Machine-learning estimates, not calculations

estimated r²SCAN+rVV10 predicts that a Zr2Ni(110)/ZrRu(111) stack has a work of separation of 4.29 J/m².

estimated r²SCAN+rVV10 predicts that P4/mbm YB4(001) on Immm Rb2PtS2(001) (remark: this method failed a lab check: work of separation) has a work of separation of 1.24 J/m².

estimated r²SCAN+rVV10 gives a ScSi(010)/As2Te3(001) stack (remark: this method failed a lab check: work of separation) a work of separation of 1.71 J/m².

estimated r²SCAN+rVV10 gives P63/mmc Cd(10-11) on P42/mnm CrO2(110) a work of separation of 1.25 J/m².